Every entry in this file is a machine-learned estimate of what the listed functional would return, not a calculated or measured result. Some random noise has been added.

Modelling Ba on Zr's site next to Pd on Zr's site in ZrSiO4 (I41/amd) with ML-predicted HSE06, one finds that the E_bind (isolated defects minus complex) for neutral defects is 0.9 eV.
Modelling a vacancy of Sc next to interstitial Au in cubic Sc2O3 (Ia-3) with ML-predicted HSE06, one finds that the pair binding energy (neutral pair from neutral constituents, positive means attraction) is 6.6 eV.
Evaluating the complex binding energy for neutral pair from neutral constituents (isolated defects minus complex) for an interstitial Cr atom adjacent to the W self-interstitial in tungstenite (tungsten disulfide) (P6_3/mmc) with ML-predicted HSE06 gives 1.9 eV.
In ML-predicted HSE06, the binding energy (positive if they attract) (between neutral defects) associated with a pair made of a Sc dopant on a N site and vanadium at an interstitial site in sinoite (disilicon dinitride oxide) is 4.17 eV.
Checked the ML-predicted HSE06 binding energy of the complex for neutral defects (positive means attraction) for the Cd–F complex (CdGe–FO) in rutile GeO2 (P42/mnm) and got 4.1 eV.
The ML-predicted HSE06 number for the pairing energy (isolated defects minus complex) for neutral pair from neutral constituents of a carbon–manganese defect pair (C_W–Mn_W) in 2H-WSe2 is about 0.7 eV.
Evaluating the binding energy (separated minus paired, all defects neutral) for one O atom in place of a host Mo atom in the first coordination shell of the Au adatom in 1L MoTe2 with ML-predicted HSE06 gives 1.7 eV.
The entry for a pair made of substitutional silicon on the arsenic site and substitutional bromine on the arsenic site in CuAu-type InGaAs₂ (ordered alloy) records the ML-predicted HSE06 binding energy (neutral defects, positive if bound) as 0.7 eV.
At the ML-predicted HSE06 level, the binding energy (neutral pair from neutral constituents, isolated defects minus complex) for a Te–F defect pair (TeO–FO) in θ-Al<sub>2</sub>O<sub>3</sub> is -0.18 eV.
ML-predicted HSE06 | a hafnium–chromium defect pair (Hf_i–Cr_i) in 2H-WS2 (P6_3/mmc, #194) | binding energy (positive if they attract) (between neutral defects) | 0.45 eV
The predicted binding energy of the complex (positive = bound) for neutral pair from neutral constituents for the (Pt_Si–Te_C) defect complex in 3C-SiC, using ML-predicted HSE06, is 3.2 eV.
ML-predicted HSE06 | substitutional H on the O site paired with the Ti vacancy in antiferrodistortive strontium titanate | Eb (neutral defects, > 0 is attractive) | 3.77 eV
Turning to a defect pair of the Zn self-interstitial and B replacing Zn in zincblende zinc selenide, the ML-predicted HSE06 binding energy (positive if they attract) (between neutral defects) amounts to about 0.9 eV.
In this work, the binding energy (positive if they attract) (between neutral defects) for a Bi atom occupying an O lattice site adjacent to Ru in an interstitial position in zircon (ZrSiO4) at the ML-predicted HSE06 level is 4.2 eV.
In ML-predicted HSE06, the binding energy (neutral pair from neutral constituents, positive if bound) associated with the Ta–W complex (Taᵢ–Wᵢ) in zircon-type ZrSiO₄ is 0.91 eV.
